Surrogate-model predictions

At the surrogate r2SCAN+rVV10 level, the Cmcm CrB (010)/C2/m Ga₂O₃ (100) interface (remark: this method failed a lab check: work of separation) shows a W_sep of 2.69 J/m2.
At the surrogate r2SCAN+rVV10 level, an In (101) coating on WSi₂ (110) (remark: this method has passed no lab check, and failed one on pairs that react) shows a W_sep of 1.79 J/m2.
According to surrogate r2SCAN+rVV10, the Im3̄m V (100)/Fm3̄m Cu (100) interface has a W_sep of 3.22 J/m2.
At the surrogate r2SCAN+rVV10 level, the P6₃/mmc Ta₃AlC₂ (0001)/Pm3̄m PrCd (100) interface shows a W_sep of 2.97 J/m2.
At the surrogate r2SCAN+rVV10 level, the P6₃/mmc Ti₂AlC (0001)/P6/mmm NbAu₂ (112̄0) interface shows a W_sep of 4.79 J/m2.
At the surrogate r2SCAN+rVV10 level, the P6₃/mmc V₂AlC (0001)/Fm3̄m Pb (110) interface shows a W_sep of 2.64 J/m2.
At the surrogate r2SCAN+rVV10 level, a Hf (0001) coating on zinc blende-type SiC (110) (remark: this method failed its lab check) shows a W_sep of 4.1 J/m2.
According to surrogate r2SCAN+rVV10, Pm-3n V3Sb(110) on P213 PdGa(110) has a W_sep of 4.91 J/m2.
At the surrogate r2SCAN+rVV10 level, the I4/mmm Pt₂Si (100)/P6̄m2 NbN (101̄0) interface shows a W_sep of 1.62 J/m2.
According to surrogate r2SCAN+rVV10, the P6₃/mmc Cd (101̄0)/Pm3̄m ZrRu (100) interface has a W_sep of 3.26 J/m2.
At the surrogate r2SCAN+rVV10 level, the Fm3̄m NbN (100)/Pm3̄m YAg (110) interface shows a W_sep of 2.13 J/m2.
According to surrogate r2SCAN+rVV10, the C2/m NbSb₂ (001)/Pm3̄m Cu₃Au (100) interface has a W_sep of 3.04 J/m2.
According to surrogate r2SCAN+rVV10, Fm-3m Al(100) on I-4 Zr3Te(110) has a W_sep of 3.57 J/m2.
According to surrogate r2SCAN+rVV10, the Im3̄m Mo (110)/Cmcm VB (010) interface has a W_sep of 6.09 J/m2.
At the surrogate r2SCAN+rVV10 level, the Fm3̄m ScS (100)/I4/mcm Mo₅Si₃ (110) interface shows a W_sep of 1.82 J/m2.
According to surrogate r2SCAN+rVV10, Fm-3m HfB12(111) on Pm-3m TmAu(111) has a W_sep of 3.83 J/m2.